This document contains no calculations or measurements, only machine-learned estimates of what each named method would give. Some random noise has been added.

Within estimated HSE06, the binding energy Eb for neutral pair from neutral constituents (isolated defects minus complex) for the La–Cl complex (La(Si)–Cl(i)) in 3C-silicon carbide comes to 1.7 eV.
For the work of separation (relaxed, with the impurity staying on whichever surface gives the lower energy) for a film of Ir (001) on Ga₂O₃ (112̄0) (corundum structure) with B at an areal density of 13.0 nm^-2 at the interface (remark: this method failed a lab check: a work of adhesion's change between two substrates), the estimated r2SCAN+rVV10 value is 2.50 J m⁻².
If you need the binding energy (positive if they attract) (between neutral defects) for the Na_Ge–Niᵢ complex in zinc blende Si₀.₅Ge₀.₅ (an ordered alloy), estimated HSE06 gives about 2.30 eV.
The estimated HSE06 data give the complex binding energy (positive means attraction) for neutral defects for a complex of substitutional Bi and substitutional S (BiGe–SGe) in Ge as 1.2 eV.
The table lists the estimated r2SCAN+rVV10 relaxed work of separation (impurity left on the energetically preferred surface) for Cu (111) deposited over a sheet density of 2.6e14 Cl atoms per cm² on SrO-terminated SrTiO₃ (001) (cubic perovskite structure) (remark: this method failed a lab check: a work of adhesion's change between two substrates) as 0.8 J m⁻².
With the estimated r2SCAN+rVV10 functional, the relaxed interfacial work of separation for VN (110) (rock salt structure) coated with Ir (001), with 11.3 atoms/nm² of B at the boundary (remark: this method has passed no lab check, and failed one on pairs that react) works out to 3.82 J m⁻².
